Compound & Space group & Case & Theory & Remark & Result \\
\hline
lithium metavanadate (LiVO₃) & #4 & - & ML-r2SCAN & - & directionally averaged lattice thermal conductivity κ_l at 300 K for a monoisotopic composition (Peierls–Boltzmann equation, r2SCAN) 2.3 W m-1 K-1 \\
Cr (110)/SiC (101̄0) (4H structure) interface & - & - & ML-r2SCAN+rVV10 & this method failed a lab check & W_sep 3.8 J/m2 \\
Cmcm CaAg(010) on I-42d CuAlTe2(103), fit 4 & - & - & ML-r2SCAN+rVV10 with HSE06 band edges & this method failed a lab check & n-SBH 1.1 eV \\
amorphous 40HfO₂–29SrO–22SiO₂–9TiO₂ (mol%) & - & - & ML-r2SCAN+rVV10 & a learned potential made the glass & formation energy relative to the pure elements -3.5 eV per atom \\
Si₂SnO₆ & #60 & - & ML-r2SCAN+rVV10 & - & estimated E_gap 4.0 eV \\
La₂SrO₄ & #227 & Zr at the La position & ML-r2SCAN with HSE06 band edges & further charges may be stable & (+/0) level relative to the valence band maximum 4.8 eV \\
Ti₄Mg₂O₉ & #165 & - & ML-HSE06 & - & estimated E_gap 0.9 eV \\
crystalline Mo₃AlC₄ on top of HfO₂ & - & - & ML-r2SCAN & a learned potential made the glass; this method failed a lab check & gate electrode EWF 4.0 eV \\